Compound & Space group & Functional & Estimated band gap [eV] \\
\hline
K2MnCl2F4 & I4/mmm & ML-DFT-HSE06 & 3.30 \\
C12H8O4 & P-1 & ML-G0W0 with spin-orbit coupling & 4.35 \\